| compound | symmetry | case | functional | remark | result |
|---|---|---|---|---|---|
| rhombohedral Pa2Mo2O11 | R-3m, No. 166 | (0001) facet, from the bulk band edges | ML-hybrid DFT (HSE06) | - | valence band maximum below the vacuum level 9.80 eV |
| Ag(111)–α-In2Se3 monolayer (octahedral In down) interface | - | - | ML-r2SCAN+rVV10 | - | Wad (unrelaxed) 0.87 J m-2 |
| CsBe(CO3)F | P-62m | - | ML-DFT (r2SCAN) | - | εs 5.33 |
| orthorhombic NiTi3O8 | Cmmm, No. 65 | (110) facet, from the bulk band edges | ML-r2SCAN+U | - | valence band maximum below the vacuum level 7.41 eV |
| orthorhombic K2HgSe2 | Ibam, No. 72 | - | ML-optB86b-vdW | - | formation energy per atom -0.88 eV atom⁻¹ |
| orthorhombic TaSbO4 | Pbcn, No. 60 | (100) facet | ML-DFT (r2SCAN) | - | surface energy σ 0.39 J m-2 |
| TeO3(11-20) covered by TaIr3(110) | - | - | ML-r2SCAN+rVV10 with HSE06 band edges | this method failed a lab check | electron Schottky barrier -0.27 eV |
| tetragonal CsZn4As3 | P4/mmm, No. 123 | evaluated at temperature T = 300 K | ML-DFT (r2SCAN) | - | phonon thermal conductivity of the isotopically pure crystal 1.56 W m-1 K-1 |